Output of a DFT surrogate (not simulated directly).

[ML-r2SCAN shifted to the HSE06 gap] Rb4SnTeF14 (Pccm): direct absorption onset at α = 10 μm⁻¹ = 7.1 eV
[ML-r2SCAN+U shifted to the HSE06 gap] Ba4NiRe2O12 (R-3m): direct absorption onset at α = 10 μm⁻¹ = 3.8 eV